Rough figures, taken from calculations and perturbed at random

When N on O's site next to interstitial H in rutile GeO2 [P42/mnm] is calculated with approximate DFT-HSE06, the ε(+/0) − Ev is 0.37 eV.
When Na diffusing interstitially in rhombohedral LiO₃Ta (q = +1) is calculated with approximate DFT-r2SCAN, the 3D migration barrier is 1.82 eV.
We ran approximate DFT-HSE06 on a nearest-neighbor V_O–F_O pair in monoclinic HfO₂ and found that its binding energy (neutral defects, positive if bound) is 0.59 eV.
When a nearest-neighbor Ta_Zr–La_Zr pair in monoclinic O₂Zr [P2₁/c] is calculated with approximate DFT-HSE06 (remark: the host may rearrange around La_Zr–Ta_Zr(+2); the host may rearrange around La_Zr(+1)), the binding energy (La_Zr⁺ + Ta_Zr⁺ ⇌ (La_Zr-Ta_Zr)²⁺, positive if bound) is 0 eV.
We ran approximate DFT-r2SCAN on As diffusing interstitially in bulk 2H-S₂W (q = +1, unpaired electrons: 2) (remark: r2SCAN's barrier changed by -0.22 eV from the smaller supercell to the larger, so it may not be converged in the cell's size) and found that its (0 0 1) in-plane migration barrier is 0.09 eV.
When vacancy-mediated Zr diffusion on the Ti sublattice in rock-salt NTi is calculated with approximate DFT-r2SCAN, the 3D migration barrier is 4.9 eV.
When a nearest-neighbor F_O–C_O pair in bixbyite In₂O₃ is calculated with approximate DFT-HSE06, the binding energy (C_O²⁺ + F_O⁺ + 2 e⁻ ⇌ (C_O-F_O)⁺, positive if bound) is 0.12 eV.
We ran approximate DFT-HSE06 on F on O's site next to Ga on Al's site in θ-Al2O3 [C2/m] and found that its binding energy (F_O⁻ + Ga_Al⁰ ⇌ (F_O-Ga_Al)⁻, positive if bound) is 1.96 eV.
We ran approximate DFT-HSE06 on a vacancy of O next to a vacancy of O in HfSiO4 [I41/amd] and found that its ε(2-/3-) − Ev is 6.01 eV.
We ran approximate DFT-HSE06 on a nearest-neighbor Nᵢ–Nᵢ pair in wurtzite AlN [P6₃mc] and found that its binding energy (Nᵢ⁻ + Nᵢ⁰ ⇌ (Nᵢ-Nᵢ)⁻, positive if bound) is 0.84 eV.
When a Si-site vacancy neighboring a vanadium substitutional on Si in 4H-CSi [P6₃mc] is calculated with approximate DFT-HSE06 (remark: vanadium_Si–v_Si can rearrange into a lower defect; v_Si can rearrange into a lower defect), the binding energy (vanadium_Si⁻ + V_Si²⁻ ⇌ (vanadium_Si-V_Si)³⁻, positive if bound) is -0.03 eV.
We ran approximate DFT-r2SCAN on vacancy-mediated Y diffusion on the Ti sublattice in rutile O₂Ti (q = -5) (remark: The guest and the vacancy have formal charges of one sign, so they may repel, and be kept together only by the definition) and found that its ΔEm ([0 0 1] direction) is 1.64 eV.